Calculated results with some random noise added

approximate r2SCAN predicts that Au diffusing interstitially in polar orthorhombic hafnium dioxide (q=-1) (remark: In r2SCAN a form with the displaced host atom further from the guest, or the host further rearranged, lies up to 0.1 eV below the lowest compact form) has a ΔEm ([0 0 1] direction) of 1.01 eV.

approximate HSE06 predicts that O(N)-H(i) in orthorhombic disilicon dinitride oxide (No. 36) (remark: the host may rearrange around O_N–H_i(-2)) has a transition level (0/2-) above Ev of 6.12 eV.

approximate HSE06 predicts that Cl(O)-O(i) in baddeleyite (zirconium oxide) (remark: Cl_O–O_i(0) has rearranged away from the named sites) has an association energy for neutral pair from neutral constituents (isolated defects minus complex) of 2.46 eV.

approximate r2SCAN predicts that H diffusing interstitially in bixbyite yttrium(III) oxide (q=-1) (remark: The lowest form's or the saddle's largest moves, in the smaller cell and then in HSE06, add up to over 0.8 Å, so HSE06's value is less sure) has a migration barrier in all three dimensions of 1.76 eV.

approximate HSE06 predicts that Si(B)-V(B) in h-boron nitride (remark: v_B can rearrange into a lower defect) has an association energy for Si(B)^× + V(B)′ -> (Si(B)–V(B))′ (isolated defects minus complex) of 2.23 eV.

approximate HSE06 predicts that Y(La)-V(La) in hexagonal lanthanum(III) oxide (remark: the host may rearrange around Y_La–v_La(-1); the host may rearrange around v_La(-1)) has an association energy for Y(La)^× + V(La)′ -> (Y(La)–V(La))′ (isolated defects minus complex) of 0.72 eV.

approximate HSE06 gives F(O)-F(O) in hafnon (hafnium orthosilicate) an association energy for Fermi energy at mid-gap (isolated defects minus complex) of -0.18 eV.

approximate HSE06 gives Al(Si)-Bi(Si) in diamond cubic elemental silicon (No. 227) an association energy for neutral pair from neutral constituents (isolated defects minus complex) of 1.62 eV.

approximate HSE06 predicts that Sr on Hf's site next to Y on Zr's site in HfZrO4 (Pc) (an ordered alloy) (remark: the host may rearrange around Sr_Hf–Y_Zr(+1); the host may rearrange around Sr_Hf(+2); the host may rearrange around Y_Zr(+1)) has an association energy for Fermi level at the host's own trapped hole's level (isolated defects minus complex) of -0.04 eV.

approximate HSE06 predicts that Cl(O)-Mg(Cu) in cuprite (dicopper oxide) (remark: Cl_O–Mg_Cu(0) can rearrange into a lower defect; Cl_O–Mg_Cu can rearrange into a lower defect; the host may rearrange around Cl_O(-1)) has an association energy for Cl(O)′ + Mg(Cu)^• -> (Cl(O)–Mg(Cu))^× (isolated defects minus complex) of 0.63 eV.

approximate HSE06 predicts that Zn on Ga's site next to a vacancy of Ga in wurtzite GaN (P63mc) (remark: Zn_Ga–v_Ga can rearrange into a lower defect) has an association energy for Zn(Ga)′ + V(Ga)′ -> (Zn(Ga)–V(Ga))′′ (isolated defects minus complex) of -0.6 eV.

approximate HSE06 predicts that Al(Si)-B(Si) in beta-trisilicon tetranitride (remark: the host may rearrange around Al_Si–B_Si(+1)) has an association energy for Al(Si)^× + B(Si)^× + h⁺ -> (Al(Si)–B(Si))^• (isolated defects minus complex) of 0.72 eV.